Surrogate-model predictions

Substitutional Y on the Sn site neighboring substitutional C on the Sn site in rutile tin(IV) oxide (space group P4₂/mnm, tetragonal) was studied in ML-HSE, where its binding energy (positive if they attract) (C_Sn(+1) + Y_Sn(+1) → C_Sn–Y_Sn(+2)) equals 1.36 eV.

Within ML-predicted HSE, an interstitial vanadium atom neighboring a substitutional Pd atom in elemental silicon-I (remark: shallow levels aren't counted) is found to have a transition level below conduction band (0/-1) of 0.21 eV.

Within ML-HSE, Ag on Ge's site next to Pt on Si's site in zinc-blende SiGe (space group F-43m) (an ordered alloy) (remark: shallow levels aren't counted) is found to have a transition level above valence band (-1/-2) of 0.86 eV.

Within ML-predicted HSE, an interstitial H atom neighboring substitutional Sn on the Al site in w-aluminium nitride is found to have a binding energy (positive if they attract) (Fermi level at the valence band's top) of -0.52 eV.

Mo on Ga's site next to interstitial O in β-Ga2O3 (space group C2/m) was studied in ML-HSE, where its binding energy (positive if they attract) (Fermi level at the conduction band's bottom) equals 0.81 eV.

Substitutional N on the C site neighboring substitutional Bi on the Si site in beta-carborundum was studied in ML-estimated HSE, where its binding energy (positive if they attract) (Fermi level at the valence band's top) equals -0.6 eV.

An O vacancy defect neighboring substitutional Ta on the Y site in cubic yttrium sesquioxide (space group Ia3̄, cubic) was studied in surrogate HSE (remark: shallow levels aren't counted), where its transition level above valence band (+3/+2) equals 3.4 eV.

Within ML-r²SCAN, migration of the Br_O–Vac_O pair in magnesium monoxide (MgO) (space group Fm3̄m, cubic) (rock-salt, charge state +3) is found to have a migration barrier of 2.7 eV.

Substitutional W on the Hf site neighboring substitutional B on the Hf site in hafnium zirconate (HfZrO₄) (space group Pc, monoclinic) (ordered alloy structure) was studied in ML-estimated HSE (remark: shallow levels aren't counted), where its transition level above valence band (-4/-5) equals 5.36 eV.

Pt migration by the interstitial mechanism in BN (space group F-43m) (zinc-blende, charge +2) was studied in ML-predicted r²SCAN, where its migration barrier equals 2.42 eV.

An interstitial Cr atom neighboring an O vacancy defect in wurtzite zinc monoxide (space group P6₃mc, hexagonal) was studied in estimated HSE (remark: shallow levels aren't counted), where its transition level above valence band (+3/+2) equals 0.73 eV.

Substitutional Si on the Hf site neighboring substitutional Ag on the Hf site in ferroelectric orthorhombic hafnium(IV) oxide was studied in surrogate HSE (remark: shallow levels aren't counted), where its transition level above valence band (+1/0) equals 0.7 eV.

Substitutional P on the Ga site neighboring substitutional Mg on the Ga site in wurtzite gallium mononitride (space group P6₃mc, hexagonal) was studied in ML-predicted HSE, where its binding energy (positive if they attract) (Mg_Ga(-1) + P_Ga(+2) → Mg_Ga–P_Ga(+1)) equals 1.06 eV.

Within ML-HSE, an interstitial H atom neighboring substitutional Zr on the La site in hexagonal lanthanum sesquioxide is found to have a binding energy (positive if they attract) (Zr_La(+1) + H_i(-1) → Zr_La–H_i(0)) of 0.43 eV.

Within ML-predicted r²SCAN, migration of the Sb interstitial in cadmium(II) telluride (CdTe) (space group F4̄3m, cubic) (zinc-blende, charge state 0) is found to have a migration barrier of 0.59 eV.

Within surrogate HSE, an interstitial vanadium atom neighboring substitutional W on the Mo site in 2H-moly disulfide is found to have a binding energy (positive if they attract) (W_Mo(0) + vanadium_i(+1) → W_Mo–vanadium_i(+1)) of 0.04 eV.